## Rh impurity in Pt at T = 700 K
ML-r²SCAN results
grain boundary segregation free energy: 0.07 eV

## LiMoO2(VO4) [P1]
ML-r²SCAN results
electron band mass: 4.2 m0

## Ra2MgNpO6 [Fm-3m]
ML-r²SCAN results
hole effective mass: 14.5 m0

## a-AsTeSe (atomic ratio As:Te:Se = 42:7:51)
ML-r²SCAN+D3 results
remark: a learned potential made the glass
formation energy E_f: -0.01 eV per atom

## PbSbO₂Cl [R3m]
ML-HSE results
high-frequency dielectric constant: 4.86

## Au₂MgSc₃ [Pmc2₁]
ML-r²SCAN results
heat of formation: -0.67 eV per atom

## CdSe(000-1)/AuPb₂ interface
ML-r²SCAN results
interface energy: 0.26 J/m^2

## a-Sn₂₉.₆Mg₅.₆O₆₄.₈
ML-r²SCAN+rVV10 results
remark: a learned potential made the glass
ρ: 6.21 g/cm³

## Rh, dilute Cr solute
ML-r²SCAN results
heat of solution with respect to the pure elemental solute: -0.57 eV

## Ag₃Ga₄Zn₄La₃ [P3m1], neutral vacancy on the Ga sublattice, Ga-rich
ML-r²SCAN results
formation enthalpy: 1.36 eV

## Nb₂PS [C2]
ML-r²SCAN results
remark: without LO-TO splitting
highest optical phonon frequency at Γ: 432 cm-1

## TiHSeBr [C2/c]
ML-HSE results
estimated energy band gap: 1.67 eV

## MgPtAu2 [I-4m2], (1110) surface
ML-r²SCAN results
surface energy σ: 1.25 J/m^2

## Sn₂CaF₆ [P-1], (012) slab
ML-r²SCAN+rVV10 results
surface energy σ: 0.36 J/m^2

## W₃O [R-3c], (11-23) slab
ML-r²SCAN results
E_ad of H using r²SCAN: -0.91 eV

## SrMgCoF6 [P-31c], (10-10) surface, from the bulk band edges
ML-HSE results
VBM depth below vacuum: 6.97 eV